Estimates, from a fitted model

Each compound, then its ML-estimated lattice constant a [Å]
TaH2 [Fm-3m] | 4.054
tantalum chloride TaCl2 [No. 191] | 4.402
cobalt nickel tin sulfide Co0.31Ni2.69Sn2S2 [No. 166] | 6.117
intermetallic Nb5In2W3 [No. 166] | 4.560
intermetallic HfFeMo [No. 194] | 4.862
Mg2NdSbO6 [No. 225] | 6.44
yttrium ytterbium fluoride Y2Yb5F21 [No. 92] | 6.65
Cs3Mn2Cl10O [I4/mmm] | 9.04
KFe(IO4)2 [No. 147] | 5.866
intermetallic DyGa6 [No. 125] | 5.966
intermetallic Ce21Ti12Bi7Fe8 [No. 225] | 11.35
SmSeF [No. 129] | 4.011
EuOs4P12 [Im-3] | 7.98
intermetallic LaPd4 [No. 87] | 5.342
In0.036B2Mo0.872 [P6/mmm] | 3.049
InP0.49Sb0.51 [No. 216] | 6.235
MnIn4HgSe4N4 [No. 82] | 8.29
SrEuFeCuO5 [No. 99] | 3.706
strontium zinc germanide Sr5Zn2Ge [No. 140] | 9.05
YbRu2Sb2 [I4/mmm] | 4.305
yttrium ruthenium sulfide YRu4S [No. 187] | 5.512
potassium iron cobalt arsenide KFe1.96Co0.04As2 [No. 139] | 3.829
SnBiC3O3 [No. 141] | 7.78
CdCu2Sn0.56Ge0.44Se4 [No. 121] | 5.791
Nd0.77Sr1.23NiO4 [I4/mmm] | 3.885
rubidium dysprosium telluride RbDyTe2 [No. 166] | 4.493
zirconium vanadium carbide Zr0.97V0.03C0.91 [No. 225] | 5.156
praseodymium nickel boride PrNi12B6 [No. 166] | 8.96
CuCl2O2 [No. 122] | 7.17
HoEr(PO4)2 [No. 141] | 7.02
Li4NBr [No. 166] | 3.786
intermetallic TmAl7Pd3 [No. 167] | 8.80